# Properties predicted by machine learning (not calculations)

When B2O6SiV (R-3, no. 148) is calculated with ML-r²SCAN+U, the incompressibility is 201 GPa.

When Br12Ca5Sr (Pm-3n, no. 223) is calculated with ML-r²SCAN+rVV10, the incompressibility is 31.1 GPa.

We ran ML-DFT-r2SCAN on CdPd4Sc3 (P4/mmm, no. 123) and found that its incompressibility is 121 GPa.

When Ir2Mg6O27Sn4Sr3 (C2/m, no. 12) is calculated with ML-DFT-r2SCAN, the incompressibility is 109 GPa.

We ran ML-DFT-r2SCAN on Zn3(HPO4)(SeO3)2·H2O (P-1, no. 2) and found that its incompressibility is 47.3 GPa.

When Ti9Al29 (Pnma) is calculated with ML-DFT-r2SCAN, the incompressibility is 112 GPa.

We ran ML-DFT-r2SCAN on FeO10TaTi3 (P4_2nm, no. 102) and found that its incompressibility is 225 GPa.

When BiFNd (P4/nmm, no. 129) is calculated with ML-r²SCAN+rVV10, the incompressibility is 69 GPa.